A machine-learned model estimated all of the following values to approximate the stated functional; they are not calculations or measurements. Some random noise has been added.

The ML-predicted HSE06 data give the neutral-state binding energy for Be substituting for Ga and interstitial vanadium on neighbouring sites in InGaZnO4 (P2/m) as 4.4 eV.
The value we adopt for the ML-predicted HSE06 defect-pair binding energy of the product of a single Mn interstitial falling into the Ti vacancy in anatase TiO2 (remark: all defects neutral) is 7.0 eV.
As for Bi at a site normally held by Se and one Sb atom in place of a host Se atom in adjacent positions in the bulk 2H-WSe2 lattice, the defect binding energy (pair and separate parts all uncharged, positive means bound) with ML-predicted HSE06 comes out at about 0.3 eV.
With exchange and correlation described by ML-predicted HSE06, the pair stabilization energy (energy saved by combining two neutral defects into a neutral complex) for a pair of adjacent defects in Sc2O3 (Ia-3) comprising substitutional Nb on the Sc site and an extra Sc atom between lattice sites is -0.3 eV.
The ML-predicted HSE06 result for the neutral binding energy (referenced to the two isolated neutral defects, positive if pairing is favoured) of Bi occupying one Al site and an interstitial Hf atom on neighbouring sites in rhombohedral LaAlO3 is about 1.8 eV.
For Cu at an interstitial site next to interstitial Li in zinc-blende AlAs, the pair binding strength (energy by which the neutral pair lies below its separate neutral constituents) at the ML-predicted HSE06 level of theory is 1.0 eV.
The short answer is that the ML-predicted HSE06 neutral-pair binding energy for a vacancy on the N sublattice immediately neighbouring vanadium on the B sublattice in bulk hexagonal BN is about 4.3 eV.
In this work, the pairing energy (isolated neutral defects minus neutral pair, positive if bound) for one Pd atom in place of a host Ti atom and a single Ni atom replacing Ti side by side in TiO2 (P42/mnm) at the ML-predicted HSE06 level is about 0.73 eV.
The pair binding strength (energy by which the neutral pair lies below its separate neutral constituents) for an extra vanadium atom on the monolayer and the Se-on-S substitution side by side in monolayer WS2, according to ML-predicted HSE06, is 0.49 eV.
The pair stabilization energy (energy saved by combining two neutral defects into a neutral complex) obtained with ML-predicted HSE06 for litharge-type SnO containing Li occupying one Sn site and interstitial Pd as nearest neighbours is 0.84 eV.
Density functional theory with ML-predicted HSE06 puts the neutral complex binding energy for the nearest-neighbour configuration of interstitial Na and one F atom in an interstitial position in zinc-blende BAs at 2.23 eV.
